Machine-learning estimates, not calculations

With estimated HSE06, we obtain for Cd on Hf's site next to La on Hf's site in monoclinic HfO2 (P21/c) a binding energy for Cd_{Hf}^0 + La_{Hf}^- ⇌ (Cd_{Hf}–La_{Hf})^- (positive means attraction) of 0.96 eV. Calculations on the Pd–Cl complex (Pd_{C}–Cl_{Si}) in 4H-silicon carbide with surrogate HSE06 yield a binding energy for Cl_{Si}^0 + Pd_{C}^- ⇌ (Cl_{Si}–Pd_{C})^- (positive means attraction) of 2.96 eV.